Ce2N2S (space group P-3m1, #164)
functional: ML-r2SCAN+rVV10
shear modulus: 66 GPa

C15H11NS (space group Cmc2_1, #36)
functional: ML-HSE
estimated band gap: 3.37 eV

amorphous Se89Ta11 oxide
functional: ML-r²SCAN
remark: a learned potential made the glass
estimated gap with tail states: 3.00 eV

BaCo2P2 (space group P4/nmm, #129)
functional: ML-r²SCAN
shear modulus: 51 GPa

Ta (110)/single-layer BiOI junction
functional: ML-r2SCAN+rVV10
unrelaxed work of separation: 0.82 J/m²

FrUSbO6 (space group P-1)
functional: ML-r²SCAN
bulk modulus: 51.8 GPa

amorphous WInHfOx (W:In:Hf = 59:24:17)
functional: ML-r2SCAN+rVV10
remark: a learned potential made the glass
Young's modulus: 52.6 GPa

antimony trisulfide (Sb2S3) (space group P-1, #2), substitutional Te impurity at the Sb site
functional: ML-DD-RSH-CAM
remark: further charges may be stable
transition level above valence band (+1/0): 1.64 eV

Ti3FeN3 (space group P2_1, #4)
functional: ML-r²SCAN
formation energy: -1.51 eV per atom

interface between Nb3Cu and a-ZrO2
functional: ML-r²SCAN
remark: a learned potential made the glass; this method failed a lab check
effective work function: 3.95 eV

Ga2TaO3 (space group P1, #1)
functional: ML-r2SCAN+U
estimated band gap: 0.00 eV

KCuO2 (110) (Cmcm)/SiS2 (100) (Ibam) heterointerface
functional: ML-r2SCAN+rVV10 with HSE06 band edges
valence offset (film less substrate): 1.42 eV

MnTaVO6 (space group P-31c)
functional: ML-r2SCAN+U
estimated band gap: 1.21 eV

Bi6GaO12 (space group R-3)
functional: ML-r²SCAN
plasma frequency: 1.27 eV

Ta2W (space group Fd-3m, #227), (2 1 1) slab
functional: ML-r²SCAN
surface energy: 3.21 J/m²

amorphous Zr50W50 oxide
functional: ML-r2SCAN+rVV10
remark: a learned potential made the glass
Young's modulus: 64 GPa

ScSi (001) (Cmcm) grown on NiO (100) (Fm-3m)
functional: ML-r2SCAN+rVV10
remark: this method failed a lab check
work of separation: 1.85 J/m²

Mo6Mn7 (space group R-3m, #166), (10-11) slab
functional: ML-r²SCAN
surface energy: 2.52 J/m²

AuCa (space group Pnma, #62), neutral Au vacancy, in the gold-rich limit
functional: ML-r²SCAN
formation energy: 1.70 eV

LiYO2 (space group P2_1/c, #14)
functional: ML-r²SCAN
remark: without LO-TO splitting
highest zone-center phonon frequency: 636 cm⁻¹

SrMg2N2 (0001) (P-3m1) grown on La2GeI2 (0001) (R-3m)
functional: ML-r2SCAN+rVV10
remark: this method failed a lab check
work of separation: 0.32 J/m²

Ba3Sr3Sb2N2 (space group P63/mmc), Sb vacancy
functional: ML-r2SCAN+rVV10 with HSE06 band edges
remark: further charges may be stable
transition level above valence band (+1/0): 1.33 eV

amorphous HfAlSrOx (Hf:Al:Sr = 60:28:12)
functional: ML-r2SCAN+rVV10
remark: a learned potential made the glass
density: 7.37 g/cm³

Fe2B (101) (I4/mcm)/AgYTe2 (001) (P-42_1m) Schottky contact
functional: ML-r2SCAN+rVV10 with HSE06 band edges
remark: this method failed a lab check
electron barrier: 0.53 eV